This document contains no calculations or measurements, only machine-learned estimates of what each named method would give. Some random noise has been added.

Within the ML-estimated HSE06 approximation, the stepwise interstitial binding energy for diamond-cubic Ge (Fd-3m) containing Zn at an interstitial site attached to the Se3V complex (remark: all defects neutral) takes the value 2.5 eV.
When interstitial Au next to interstitial Fe in zinc-blende SiGe (F-43m, an ordered alloy) is treated with ML-estimated HSE06, the pairing energy (positive if bound) for neutral pair from neutral constituents is about 0.6 eV.
Method: ML-estimated HSE06; property: pairing energy (positive if bound) for neutral pair from neutral constituents; structure: Se on As's site next to interstitial Cu in zinc-blende AlAs (F-43m); value: about 0.2 eV.
In this work, the segregation energy per atom (most stable interface position minus a position inside the semiconductor) for one Co atom in an interstitial position at the interface between Sc0.9Si0.1O1.55 and Ge(100) (remark: an idealized interface; a learned potential made the glass) at the ML-estimated r2SCAN level is -1.0 eV.
[ML-estimated HSE06] The pairing energy (neutral defects, > 0 is attractive) for a C_i-Ti_Si pair in β-silicon nitride is 1.46 eV.
Checked the ML-estimated HSE06 binding energy (positive if they attract) (between neutral defects) for Cl on N's site next to interstitial S in BN (F-43m) and got 2.4 eV.
Estimated stepwise interstitial binding energy for an interstitial Pt atom held at the TeV cluster in germanium (remark: all defects neutral) (ML-estimated HSE06): about 3.1 eV.
When Ga on Zr's site next to interstitial O in monoclinic ZrO2 (P21/c) is treated with ML-estimated HSE06, the association energy (positive means attraction) for neutral pair from neutral constituents is 0.3 eV.
Going by ML-estimated r2SCAN, the work of separation after relaxation for the Ni(111)/Si3N4(0001) (α-silicon nitride structure) junction incorporating F at 13.5 atoms per nm² (remark: not checked against measurements) should be about 1.35 J/m².
